These calculated values have been blurred a little, so none is exact

## m-hafnium oxide, complex formed by substitutional S on the O site and substitutional Sn on the Hf site
approximate HSE06 results
remark: S_O–Sn_Hf(+8) has rearranged away from the named sites; the host may rearrange around S_O–Sn_Hf(+8); S_O–Sn_Hf(+8) may not be converged; S_O(+8) may not be converged; a level of S_O–Sn_Hf may be missing
binding energy (positive if they attract) (S_O(+8) + Sn_Hf(0) → S_O–Sn_Hf(+8)): 0.15 eV

## α-quartz silica (P3221), complex formed by substitutional Mg on the Si site and interstitial Na
approximate HSE06 results
binding energy (positive if they attract) (Mg_Si(-2) + Na_i(+1) → Mg_Si–Na_i(-1)): 2.34 eV